This document contains no calculations or measurements, only machine-learned estimates of what each named method would give. Some random noise has been added.

Checked the ML-HSE06 neutral-pair binding energy for the first-neighbour pair formed by Co occupying one C site and an interstitial Ti atom in diamond and got 5.3 eV.
What does ML-r2SCAN+rVV10 give for the relaxed work of adhesion of a layer of Pt(111) on a substrate of fluorite-type CeO2(111) with H at 2.2 atoms per nm² sandwiched between them (remark: this method failed a lab check: a work of adhesion's change between two substrates)? about 1.1 J/m2.
In the ML-HSE06 description of a vacancy left by a missing Cd atom as a nearest neighbour of Re on the Cd sublattice in CdTe (remark: all defects neutral), the binding energy is 1.7 eV.
The ML-HSE06 prediction for the pair binding strength (energy by which the neutral pair lies below its separate neutral constituents) of a defect pair in monolayer MoTe2 with one O atom adsorbed on the sheet next to Bi at a site normally held by Mo is 1.01 eV.
The table lists the ML-HSE06 incremental binding energy (separate cluster and interstitial minus the combined complex, all neutral) for the BV complex in Ge after capturing the Li interstitial as 2.1 eV.
ML-r2SCAN best-site segregation energy (interface minus semiconductor interior) for the As-on-Si substitution at the Cu/Si(111) interface (remark: an idealized interface): -0.8 eV.
For a system consisting of an extra C atom between lattice sites located at the Si(001)/LaB6 boundary (remark: an idealized interface), the ML-r2SCAN energy of segregation (dopant at the optimal interface site minus dopant in the semiconductor) is about -2.5 eV.
Using ML-HSE06, we find that the defect binding energy (pair and separate parts all uncharged, positive means bound) for Li on the Ti sublattice next to the As_Ti substitutional defect in anatase TiO2 is 3.5 eV.
For a system consisting of a film of Pd(111) on delafossite-type PtCoO2(01-12) with 7.7e14 atoms/cm² of F at the interface (remark: not checked against measurements), the ML-r2SCAN interfacial work of separation is 1.6 J/m².
ML-HSE06 predicts the pair dissociation energy (energy needed to split the neutral pair into isolated neutral defects) for one B atom in an interstitial position directly beside F occupying one N site in bulk hexagonal BN to be about 5.5 eV.
